About these data: all values are estimated by a machine-learned model of the named method and are neither calculated nor measured. Some random noise has been added.

The ML-estimated r2SCAN+rVV10 number for the interfacial work of separation of BaO(001) (rock salt structure) coated with Co(0001), with 0.60 ML of B at the boundary (remark: this method failed a lab check: a work of adhesion's change between two substrates) is about 2.6 J/m².
The value we adopt for the ML-estimated r2SCAN work of adhesion (energy per area to part the interface into relaxed surfaces, leaving the impurity where the energy is lower) of B-ended TaB2(0001) (aluminium diboride structure) coated with Pb(111), with an amount of N equivalent to 1 ML at the boundary (remark: not checked against measurements) is 0.21 J/m2.
For an overlayer of Co(0001) on delafossite-type PtCoO2(01-12) with 7.2e14 N atoms per square centimetre at the buried interface (remark: this method has passed no lab check, and failed one on pairs that react), the work of separation (relaxed separated slabs minus the joined interface, per unit area, with the impurity on its preferred side) expected from ML-estimated r2SCAN+rVV10 is 1.57 J/m².
For the interfacial work of separation (both surfaces relaxed, impurity retained by the one that binds it more strongly) of an interface holding Cl at 1.67 monolayer coverage between K(110) and Si-ended X1 oxyorthosilicate-type La2SiO5(010) (remark: not checked against measurements), ML-estimated r2SCAN yields 0.77 J/m².
In the case of the Sn(100)/corundum-type Al2O3(0001) stack with a sheet density of 4.3e14 H atoms per cm² between the layers (remark: not checked against measurements), the relaxed work of adhesion from ML-estimated r2SCAN is 0.2 J/m2.
The ML-estimated r2SCAN+rVV10 number for the relaxed work of separation (cost per unit area of detaching the film, with the impurity on the more favourable face) of Na2O(111) (antifluorite structure) coated with Mo(110), with F at a coverage of 0.60 ML at the boundary (remark: this method failed a lab check: a work of adhesion's change between two substrates) is 0.55 J/m².
In the ML-estimated r2SCAN+rVV10 description of Au(111) on Ti-ended 211 MAX-type Ti2SC(0001) with 9.7e14 atoms/cm² of Cl where the two meet (remark: this method has passed no lab check, and failed one on pairs that react), the work of separation (relaxed separated slabs minus the joined interface, per unit area, with the impurity on its preferred side) is 0.2 J/m2.
The value we adopt for the ML-estimated r2SCAN+rVV10 relaxed work of separation (impurity left on the energetically preferred surface) of the Ru(0001)/baddeleyite-type HfO2(001) interface after the addition of an amount of S equivalent to 0.62 ML (remark: this method failed a lab check: a work of adhesion's change between two substrates) is 0.57 J/m2.
Estimated work of separation (relaxed, with the impurity staying on whichever surface gives the lower energy) for Au(111) deposited over a sheet density of 5.3e14 O atoms per cm² on K-ended cubic perovskite-type KMgF3(001) (remark: this method failed a lab check: a work of adhesion's change between two substrates) (ML-estimated r2SCAN+rVV10): 0.27 J/m².
For In(101)/La2SiO5(-101) (X1 oxyorthosilicate structure) with N at 0.57 monolayer coverage between film and substrate (remark: not checked against measurements), the ML-estimated r2SCAN work of separation (relaxed, with the impurity staying on whichever surface gives the lower energy) is 0.58 J/m².
Our ML-estimated r2SCAN estimate of the work of separation (relaxed separated slabs minus the joined interface, per unit area, with the impurity on its preferred side) for NaF(001) (rock salt structure) covered first with 3.5 Mg atoms per square nanometre and then with In(101) (remark: not checked against measurements) is 0.4 J/m2.
Evaluating the relaxed interfacial work of separation for a layer of Pb(001) on a substrate of Si-ended A15-type Mo3Si(110) with 12.9 Cl atoms per square nanometre sandwiched between them (remark: this method has passed no lab check, and failed one on pairs that react) with ML-estimated r2SCAN+rVV10 gives 1.33 J/m².
ML-estimated r2SCAN+rVV10 relaxed work of separation for the Ca(111)/C-ended tungsten carbide-type WC(0001) junction incorporating 5.3e14 S atoms per square centimetre (remark: this method has passed no lab check, and failed one on pairs that react): 2.4 J/m2.
If ML-estimated r2SCAN+rVV10 is used for Sn(100)/B-ended aluminium diboride-type HfB2(0001) with 6.9e14 atoms/cm² of O between film and substrate (remark: this method has passed no lab check, and failed one on pairs that react), the resulting relaxed work of adhesion is 1.33 J/m2.
The relaxed work of separation (impurity left on the energetically preferred surface) for a layer of Ir(001) on a substrate of ZrSiO4(100) (zircon structure) with 4.2 F atoms per square nanometre sandwiched between them (remark: not checked against measurements), according to ML-estimated r2SCAN, is about 0.68 J/m2.
In the ML-estimated r2SCAN+rVV10 description of the Ag(001)/MoSi2(001) (molybdenum disilicide structure) junction incorporating 9.8e14 atoms/cm² of O (remark: this method has passed no lab check, and failed one on pairs that react), the relaxed work of adhesion is 0.72 J/m2.
The ML-estimated r2SCAN+rVV10 number for the relaxed separation work (lower of the values for leaving the impurity on the film or on the substrate) of Ba(110) on N-ended Ti3AlN(001) (antiperovskite structure) with 12.6 F atoms per square nanometre trapped beneath the film (remark: this method has passed no lab check, and failed one on pairs that react) is 0.6 J/m².
Checked the ML-estimated r2SCAN work of separation after relaxation for an interface holding 3.0 atoms of F per square nanometre between NiAl(110) and V2C(111) (ζ-Fe2N structure) (remark: not checked against measurements) and got 1.20 J/m2.
